About these data: all values are estimated by a machine-learned model of the named method and are neither calculated nor measured. Some random noise has been added.

If ML-estimated r2SCAN is used for Al occupying one Si site where VRh meets Si (001) (remark: an idealized interface), the resulting energy of segregation (dopant at the optimal interface site minus dopant in the semiconductor) is about -2.08 eV.
The ML-estimated HSE06 data give the binding energy (positive if they attract) (between neutral defects) for the Be–vacancy complex (Be_{B}–Va_{B}) in cubic boron arsenide as about 1.07 eV.
In this work, the neutral-interstitial binding energy for interstitial Mn bound to a monovacancy with three Sn substituted in its first shell in diamond-cubic Ge (Fd-3m) at the ML-estimated HSE06 level is 2.3 eV.
In ML-estimated HSE06, the complex binding energy (neutral defects, positive means attraction) associated with a lithium substitutional paired with a vanadium interstitial in diamond cubic silicon is 2.89 eV.
We report the ML-estimated HSE06 stepwise interstitial binding energy for interstitial O trapped by the Zn2V cluster in Si (silicon) (remark: all defects neutral) as 2.4 eV.
For reference, the ML-estimated r2SCAN interface segregation energy (lowest-energy interface site minus semiconductor bulk site) for the Sn_Si substitutional defect at the interface between Ir2Si (Co2Si type) and SiGe (110) (remark: an idealized interface) is about -0.3 eV.
With the ML-estimated r2SCAN functional, the segregation energy per atom (most stable interface position minus a position inside the semiconductor) for the ScPt3 (relaxed from COD 1523300)/Si (001) heterointerface hosting Al substituting for Si (remark: an idealized interface) works out to -1.7 eV.
The table lists the ML-estimated HSE06 pairing energy (energy cost of separating the pair) for neutral defects for an O monovacancy adjacent to a Cr atom occupying a La lattice site in A-lanthanum oxide as 0.3 eV.
The value we adopt for the ML-estimated r2SCAN+rVV10 relaxed separation work of the Sb (0001)/tugarinovite-type MoO2 (010) stack with F at 5.6 atoms per nm² between the layers (remark: this method has passed no lab check, and failed one on pairs that react) is 0.3 J m-2.
Question: For the In (101)/Ta-terminated TaN (0001) (tungsten carbide type) boundary decorated with a sheet density of 1.0e15 S atoms per cm² (remark: not checked against measurements), what is the relaxed interfacial work of separation in ML-estimated r2SCAN? Answer: 0.0 J m-2.
For the bulk-to-interface transfer energy (dopant energy at the best interface site minus that in the semiconductor) for the Cu_i defect at the plane of contact between YGe and Si (111) (remark: an idealized interface), the ML-estimated r2SCAN value is -2.2 eV.
The ML-estimated r2SCAN data give the segregation energy (negative when the best interface site is more stable than a site inside the semiconductor) for the P-on-Si substitution at the Si (001) face beneath a layer of RhGa (remark: an idealized interface) as -1.2 eV.
